Compound; Symmetry; Case; Functional; Remark; Result
Mg2HfO5; P1; -; ML-r2SCAN+U; -; formation energy from the elements -2.86 eV atom⁻¹
KSb0.25Ta0.75O3/SrHf0.5Zr0.5O3 heterojunction, strained to Y0.5Bi0.5ScO3 (001); -; -; an ML model of a dielectric-dependent hybrid + SOC; this method failed a lab check; VBO (KTa0.75Sb0.25O3 − SrZr0.5Hf0.5O3) 0.05 eV
LaNi3Ga4; Pmma; -; ML-r2SCAN meta-GGA; -; formation energy from the elements -0.51 eV atom⁻¹
Bi0.5La0.5ScO3/BaGe0.75Ti0.25O3 heterojunction, strained to SrTiO3 (001); -; -; an ML model of a dielectric-dependent hybrid + SOC; this method failed a lab check; CBO (BaTi0.25Ge0.75O3 − La0.5Bi0.5ScO3) -1.56 eV
BaLaCuTe3; Pnma; V_{Cu}× center, Cu-rich regime; ML-r2SCAN meta-GGA; -; formation energy 0.53 eV
(11-20)-oriented ErBi5 surface; P6/mmm; -; ML-r2SCAN meta-GGA; -; workfunction 4.02 eV
amorphous 30.7Al2O3–60SiO2–6.7SrO–2.7Y2O3 (mol%); -; -; ML-HSE06 hybrid DFT; a learned potential made the glass; predicted bandgap energy with band tails included 5.60 eV
(001)-oriented Y4MnN5 surface; C2/m; from the bulk band edges; ML-r2SCAN meta-GGA; -; ionization potential 3.21 eV
film of YSe(100) on β-W(100); -; -; ML-r2SCAN+rVV10; this method failed a lab check; work per unit area to separate the interface into two free surfaces 2.49 J/m²
Ta5S2; I4/mmm; -; ML-r2SCAN meta-GGA; -; bare plasma frequency ωpl 4.19 eV
CuPd(110)/Si3N4(0001) (β-silicon nitride structure) stack; -; -; ML-r2SCAN+rVV10 with HSE06 band edges; -; barrier height ΦBn 4.03 eV
LaNi2(110)/trigonal GeO2(10-10) interface; -; -; ML-r2SCAN+rVV10 with HSE06 band edges; this method failed a lab check; barrier height ΦBn 0.66 eV
(103)-oriented Zn4Cd6TeAu6S12 surface; I-4; from the bulk band edges; ML-HSE06 hybrid DFT; -; ionization potential 5.86 eV
Re; P63/mmc; dilute Fe solute; ML-r2SCAN meta-GGA; -; solution energy relative to the elemental solute 0.32 eV
U3Fe4Ge4; P4/mmm; -; ML-r2SCAN meta-GGA; -; bare plasma frequency ωpl 2.36 eV
Cd0.75Zn0.25Se/Mg0.875Cd0.125Te heterojunction, strained to GaSb (110); -; -; ML-HSE06 + SOC; this method failed a lab check; VBO (Zn0.25Cd0.75Se − Cd0.125Mg0.875Te) -0.40 eV